Estimates for ideal, clean interfaces

surrogate r2SCAN+rVV10 run on TlSbTe2(11-20) [R-3m] deposited on InF3(10-14) [R-3c] finished: separation work = 0.65 J m-2
surrogate r2SCAN+rVV10 run on LuS(100) [Fm-3m] deposited on Rh(100) [Fm-3m] finished: separation work = 3.46 J m-2
surrogate r2SCAN+rVV10 run on layered boron nitride-type BN(0001)/Mg(0001) interface (remark: this method failed its lab check) finished: ideal work of separation (W_sep) = 0.23 J m-2
surrogate r2SCAN+rVV10 run on Ga-terminated Ti2GaC(0001)/Pd(111) interface (remark: this method has passed no lab check, and failed one on pairs that react) finished: ideal work of separation (W_sep) = 4.27 J m-2
surrogate r2SCAN+rVV10 run on BaO(001)/Mo(110) interface (remark: this method failed a lab check: a work of adhesion's change between two substrates) finished: ideal work of separation (W_sep) = 1.36 J m-2
surrogate r2SCAN+rVV10 run on Pnma Cs2S(001) on Fm-3m KCl(100) finished: separation work = 0.25 J m-2
surrogate r2SCAN+rVV10 run on Nb3Au(100) [Pm-3n] deposited on CaGeN2(110) [I-42d] (remark: this method failed a lab check: work of separation) finished: separation work = 3.12 J m-2
surrogate r2SCAN+rVV10 run on Ta-terminated Ta2N(10−11)/RuAl(110) interface (remark: this method has passed no lab check, and failed one on pairs that react) finished: ideal work of separation (W_sep) = 4.57 J m-2